Ra2HoSbO6 (Fm-3m), (111) surface; ML-r²SCAN (remark: 4f levels left out); valence band maximum below the vacuum level 3.19 eV
Ba3PuO6 (P21/c), (010) slab; ML-r2SCAN+U; valence band maximum below the vacuum level 4.47 eV
RbInBr2 (R-3m), (01-12) slab; ML-r2SCAN+rVV10; valence band maximum below the vacuum level 5.06 eV
Al2TeS2 (Cc), (010) surface; ML-r²SCAN; valence band maximum below the vacuum level 5.89 eV
In4As3P (I-42m), (102) slab; ML-r2SCAN+rVV10; valence band maximum below the vacuum level 5.17 eV
AgZnAlTe3 (Cm), (100) surface; ML-r2SCAN+rVV10; valence band maximum below the vacuum level 5.24 eV
NaCd2LaTe4 (I-42m), (102) slab; ML-r²SCAN; valence band maximum below the vacuum level 5.20 eV
PrCuSe2 (P21/c), (100) slab; ML-r²SCAN (remark: 4f levels left out); valence band maximum below the vacuum level 5.22 eV
NaCdSb (Pbca), (001) slab; ML-r²SCAN; valence band maximum below the vacuum level 3.32 eV
Zr2SO6 (C2/m), (13-2) slab; ML-r2SCAN+U+rVV10; valence band maximum below the vacuum level 6.68 eV
silver iron disulfide (AgFeS2) (Pna21), (100) slab; ML-r²SCAN; valence band maximum below the vacuum level 6.00 eV
O7HN (Pnma), (010) slab; ML-r²SCAN; valence band maximum below the vacuum level 8.07 eV